{"formula": "Nb3Al2Sn2As4S6", "sg": "Imm2", "xc": "ML-r²SCAN+rVV10", "plasma frequency [eV]": 1.89}
{"formula": "Nb5Rh", "sg": "C2/m", "xc": "ML-r2SCAN meta-GGA", "plasma frequency [eV]": 5.33}
{"formula": "Mg2Zn3Ga", "sg": "Cm", "xc": "ML-r2SCAN meta-GGA", "plasma frequency [eV]": 6.31}
{"formula": "Cr2Co3Rh", "sg": "P6_3/mmc", "xc": "ML-r2SCAN meta-GGA", "plasma frequency [eV]": 3.04}
{"formula": "Sr3Ca2La3Pd6", "sg": "Cmmm", "xc": "ML-r2SCAN meta-GGA", "plasma frequency [eV]": 2.55}
{"formula": "ZrNb2Pd6", "sg": "R-3m", "xc": "ML-r2SCAN meta-GGA", "plasma frequency [eV]": 4.27}
{"formula": "Ba3Zn5AgAu9", "sg": "C2/m", "xc": "ML-r2SCAN meta-GGA", "plasma frequency [eV]": 3.93}
{"formula": "Y5ScGa4Ru", "sg": "R-3m", "xc": "ML-r2SCAN meta-GGA", "plasma frequency [eV]": 2.64}